ML-r2SCAN gives NbIr3/BeTe (110) an interfacial energy of 1.50 J/m².
ML-r2SCAN predicts that Hf2Ga3/α-Ga2O3 (11-20) has an interfacial energy of -1.75 J/m².
ML-r2SCAN predicts that WIr3/Ge (111) has an interfacial energy of 1.09 J/m².
ML-r2SCAN gives ScRh3/AlSb (001) an interfacial energy of -0.30 J/m².
ML-r2SCAN gives PtSb/GaAs (110) an interfacial energy of 0.62 J/m².
ML-r2SCAN gives InP3 on 6H-SiC(000-1) an interfacial energy of 1.64 J/m².
ML-r2SCAN gives WGe2 on InGaP2(110) an interfacial energy of 1.15 J/m².
ML-r2SCAN gives V3Ge/AlN (0001) an interfacial energy of 2.39 J/m².